{"formula": "Lu4Mg2Ga4Sn2O17", "sg": "Cc", "xc": "ML-HSE06", "estimated band gap [eV]": 3.17}